{"compound": "AgCo4Sn3", "space_group": "R-3m", "method": "ML-r2SCAN meta-GGA", "shear modulus μ [GPa]": 50}
{"compound": "Zn2Sr3Si", "space_group": "P4/mmm, No. 123", "method": "ML-r2SCAN meta-GGA", "shear modulus μ [GPa]": 23.1}
{"compound": "Li2AlO3", "space_group": "Pnn2", "method": "ML-r2SCAN meta-GGA", "ε_s": 6.03}
{"compound": "NbHf2N6", "space_group": "C2/m, No. 12", "method": "ML-r2SCAN+rVV10", "plasma frequency [eV]": 3.14}
{"compound": "Cs2TeBa2Cl4", "space_group": "C2, No. 5", "method": "ML-HSE06 hybrid DFT", "estimated band gap [eV]": 3.40}
{"compound": "film of Ge2As2Te5(0001) on CsICl2(11-20)", "method": "ML-r2SCAN+rVV10 with HSE06 band edges", "barrier height for holes going from Ge2As2Te5 to CsICl2 [eV]": 1.80}
{"compound": "Sr2PdSe2O8", "space_group": "P-1, No. 2", "method": "ML-HSE06 hybrid DFT", "high-frequency dielectric constant ε_∞": 3.01}
{"compound": "ordered Cd0.5Mg0.5Te", "space_group": "Pna21, No. 33", "system": "Cd self-interstitial (Cd_{i}), under the most favorable growth conditions for the defect", "method": "ML-r2SCAN with HSE06 band edges", "remark": "further charges may be stable", "defect formation energy with E_F halfway between the VBM and CBM [eV]": 1.48}
{"compound": "NiSr2LiN2(1 0 1) surface", "space_group": "P42/mnm, No. 136", "method": "ML-r2SCAN+rVV10", "work function [eV]": 2.31}
{"compound": "La4SbTe3", "space_group": "Cmmm", "method": "ML-HSE06 hybrid DFT", "estimated band gap [eV]": 0.00}
{"compound": "Hg2SrNa2Sb(11-23) surface", "space_group": "R3m, No. 160", "method": "ML-RPBE", "DFT-RPBE adsorption energy E_ads of H [eV]": 0.14}
{"compound": "Ru(11-20) contact to 1L-MoS2", "method": "ML-r2SCAN+rVV10", "work of separation without relaxation [J/m2]": 2.33}
{"compound": "amorphous Y62Se27Sc6Mg5 oxide", "method": "an ML model of a learned potential", "mass density ρ_m [g cm⁻³]": 4.70}
{"compound": "ZrGeSi(0 0 1) surface", "space_group": "Cmcm, No. 63", "method": "ML-r2SCAN meta-GGA", "γ_surf [J/m2]": 1.36}
{"compound": "Ga2NiLa", "space_group": "R-3m, No. 166", "system": "Ga–Ni antisite pair, charge: 0", "method": "ML-r2SCAN meta-GGA", "swap energy ΔE_swap for two nearby atoms [eV]": 0.77}
{"compound": "CoSi2(110) contact to 1L-antimonene", "method": "ML-r2SCAN+rVV10", "work of separation without relaxation [J/m2]": 1.36}